Estimates, from a fitted model

For each compound: ML-estimated refractive index; ML-estimated thermal conductivity κ [W/(m K)]; ML-estimated fundamental band gap [electron volts]
NaSnF3 (sodium trifluorostannate) is 1.6 1.33 4.3
Al3In4As7 is 3.3 6.1 1.4
EuSc3Fe4O12 is 2.4 4.58 1.9
Al0.53Ga0.47N is 2.2 45.1 4.6
K0.1Li0.9NbIn0.032O3 is 2.2 2.90 3.7
BaSiAs2 is 3.2 2.74 1.3
SmDyS3 (space group C2/m) is 2.7 1.48 2.2
CsIF2 (space group R-3m, #166) is 1.6 0.71 3.1
Al0.03Ga0.97As is 3.4 18.9 1.5
Lu4In2O9 is 2.0 8.0 4.2
Ca2HfZn4As4O18 is 1.8 1.76 4.5
YbYO3 is 1.9 4.39 4.5
Ca2Cs2O16S3Si2 is 1.6 1.48 7.7
Rb2Zn2S3O12 is 1.6 1.35 6.4
LaReBiO5 is 2.5 1.63 1.2
K2WH4O6 is 1.6 1.12 4.7
Sr3Al4H12O15 is 1.6 1.73 6.4
Sr0.175Cd0.273Pd0.0276Pb0.5244F2 is 1.7 0.85 4.6
COSe is 1.7 4.09 5.0
Be3As4H20C4N2O12 is 1.6 1.53 4.8
Sr4PdC3O12 is 1.8 1.42 2.8
Tl3AsN4 is 2.9 3.12 1.3
(NH4)2PbCl6 (space group Fm-3m, #225) is 1.8 0.75 3.8
Cs3PbCl5 is 1.7 0.353 4.2
CaZnTl3ClO3 is 2.2 1.02 2.7
NbCN2F is 2.3 3.86 2.6
CuAl2Ti2O7F2 is 1.9 2.76 2.7
Cs3LiCo2S2O8 is 1.7 1.39 3.4
Li2MgInF7 is 1.4 2.69 8.1
KLuAl2O5 is 1.8 3.20 5.9
KInTe2O8 is 1.8 3.56 3.1
Hg3BrClO2 is 2.2 0.77 2.3